Predictions of a model fitted to DFT for known or invented materials (not first-principles results)

With ML-G0W0 with spin-orbit coupling, we obtain for NaLa4Cd2InS10 [Pmn21, #31] a predicted band gap of 2.81 eV.
With ML-HSE06, we obtain for Cs2RbGaF6 [Fm-3m] a predicted band gap of 8.49 eV.
With ML-HSE06, we obtain for Cr8H10MnNaO10 [P-1] a predicted band gap of 3.02 eV.
Calculations on Tl2InPaCl8 [P2/m, #10] with ML-HSE06 yield a predicted band gap of 1.89 eV.
With ML-HSE06, we obtain for KNaTlGaF6 [P42/mmc, #131] a predicted band gap of 6.29 eV.
Calculations on LiPaCd2O6 [R3] with ML-HSE06 yield a predicted band gap of 2.46 eV.
Calculations on Cd3IrO6 [P21/c] with ML-HSE06 yield a predicted band gap of 1.45 eV.
With ML-HSE06, we obtain for CuRh4Al [Cmmm, #65] a predicted band gap of 0.00 eV.
Calculations on Pt12In3Sn [Fm-3m, #225] with ML-HSE06 yield a predicted band gap of 0.00 eV.
Calculations on KHg(CN)2I [Cmcm, #63] with an ML model of an optimally tuned hybrid with spin-orbit coupling yield a predicted band gap of 4.84 eV.
Calculations on ordered CdSe0.8S0.2 [P3m1, #156] with ML-HSE06 yield a predicted band gap of 1.54 eV.
With ML-HSE06, we obtain for Gd3Cu3Sb4 [I-43d, #220] a predicted band gap of 0.57 eV.